These calculated values have been blurred a little, so none is exact

approximate HSE06 gives a complex of a Mg_Hf substitution and a missing O atom in monoclinic HfO2 a fixed-charge binding energy for Mg_Hf(-2) + v_O(+1) → Mg_Hf–v_O(-1) of 0.79 eV.
approximate HSE06 predicts that Al replacing a Si atom next to O substituting for N in orthorhombic Si2N2O has an energy of the +1/0 transition above the valence band top of 0.33 eV.
approximate r2SCAN gives interstitially diffusing Cu carrying total charge +1 in anatase TiO2 an activation energy for migration (in all three dimensions) of 0.7 eV.
approximate HSE06 gives Fe substituting for Ga immediately neighbouring one H atom in an interstitial position in wurtzite GaN a binding energy with the Fermi level at the conduction band's bottom of 1.14 eV.
approximate HSE06 predicts that substitutional Al on the Zr site and N at a site normally held by O side by side in baddeleyite (ZrO2) (remark: Al_Zr–N_O(+4) has rearranged away from the named sites) has a binding energy of the +4 complex of 3.26 eV.
approximate HSE06 gives a complex of Al on the Si site and an In_Si substitution in diamond cubic Si a complex binding energy with E_F at the valence band's top of 1.18 eV.
approximate HSE06 gives a complex of substitutional B on the Si sublattice and F replacing an O atom in alpha-quartz SiO2 (remark: B_Si–F_O(-2) has rearranged away from the named sites) a transition level above valence band (0/-2) of 7.71 eV.
approximate HSE06 predicts that a vacancy on the Ga sublattice next to the S-on-As substitution in CuAu-I ordered InGaAs2 (P-4m2) (an ordered alloy) (remark: S_As–v_Ga(0) may not be converged) has a ε(0/-1) above the valence band maximum of -0.23 eV.
approximate HSE06 predicts that C at an O site in rutile SnO2 (remark: C_O(+4) may not be converged; the host may rearrange around C_O(+4)) has a thermodynamic +4/+2 level above the valence band of 1.34 eV.
approximate DFT-HSE06 predicts that a complex of vanadium on the Si site and Al on the Si site in 4H-carborundum (P6₃mc) has a (-2/-1) defect level above the top of the valence band of 3.13 eV.
approximate HSE06 gives the H interstitial and an empty Ga lattice site side by side in InGaZnO4 (P2/m) (an ordered alloy) (remark: the host may rearrange around v_Ga–H_i(0); the host may rearrange around v_Ga(0); v_Ga can rearrange into a lower defect) a binding energy, neutral complex from neutral partners of 3.58 eV.
approximate HSE06 predicts that Si on Ga's site next to a vacancy of Ga in zinc-blende GaP (remark: Si_Ga–v_Ga can rearrange into a lower defect; v_Ga can rearrange into a lower defect) has a complex binding energy, Si_Ga(+1) + v_Ga(-2) → Si_Ga–v_Ga(-1) of 1.08 eV.
approximate r2SCAN predicts that the +1 state of Li atom at an interstitial site in cuprite Cu2O has a migration barrier (in all three dimensions) of 0.23 eV.
approximate r2SCAN predicts that Zr in interstitial configuration in the +2 charge state in AlN (P63mc) (wurtzite) has a long-range migration barrier (within the (0 0 1) plane) of 1.77 eV.
approximate HSE06 gives the Hf_Al-H_i complex in alpha-Al2O3 (R-3c) (remark: some electrons of Hf_Al(-2) may be the host's own) a binding energy for E_F pinned at the conduction band's bottom of 0.7 eV.
approximate HSE06 predicts that a vacancy of Zn next to a vacancy of Zn in wurtzite ZnO (remark: v_Zn–v_Zn(-4) may not be converged) has a binding energy when E_F lies at the conduction band's bottom of -1.28 eV.